# A fitted model's guesses

We ran ML-DFT-r2SCAN on a (001) slab of Zr₃PN₂ (I4/mmm) and found that its work function is 3.04 eV.

When ML WSSe (S side down) contacted by Sb(01-12) is calculated with ML-r2SCAN+rVV10 with HSE06 band edges (remark: this method failed a lab check), the electron barrier is 0.38 eV.

We ran ML-DFT-r2SCAN on MgBiCuS₃ (P2₁/m) and found that its mean electron mass is 0.47 m_e.

When a-WH (atomic ratio W:H = 79:21, 1.960 g/cc) is calculated with ML-r2SCAN+rVV10 (remark: a learned potential made the glass), the Young's modulus is 213 GPa.

When the dilute limit of Ti doping in face-centered cubic niobium is calculated with ML-DFT-r2SCAN, the heat of solution from its element is 0.16 eV.

We ran ML-r2SCAN+rVV10 on Nb₂O₅(110) (B-type pentoxide structure) covered by V(110) (remark: this method failed a lab check) and found that its work of separation is 3.12 J/m².

We ran ML-DFT-r2SCAN on LaCo₂Ge₂ (I4/mmm) and found that its plasma frequency is 3.25 eV.

When Mg4InGaSi6Rh (Pm) is calculated with ML-DFT-r2SCAN, the plasma frequency is 3.73 eV.